## a-Ge$_{23}$As$_{20}$Sb$_{14}$Te$_{7}$Se$_{36}$
an ML model of a learned potential results
density: 4.9 g/cm^3

## amorphous Si52La39Ti6Sc3 oxide
an ML model of a learned potential results
density: 4.1 g/cm^3

## a-Ge$_{28}$Te$_{17}$Se$_{55}$
an ML model of a learned potential results
density: 4.3 g/cm^3

## a-(Y$_{2}$O$_{3}$)$_{0.416}$(SiO$_{2}$)$_{0.4}$(Al$_{2}$O$_{3}$)$_{0.184}$
an ML model of a learned potential results
density: 4.1 g/cm^3

## amorphous As51Sc49 oxide
an ML model of a learned potential results
density: 3.8 g/cm^3

## amorphous Si41Mg35Sr24 oxynitride with 19% N
an ML model of a learned potential results
density: 3.3 g/cm^3

## amorphous As28Ge15Si9Sb48
an ML model of a learned potential results
density: 5.3 g/cm^3

## a-(TeO$_{2}$)$_{0.913}$(Y$_{2}$O$_{3}$)$_{0.087}$
an ML model of a learned potential results
density: 4.7 g/cm^3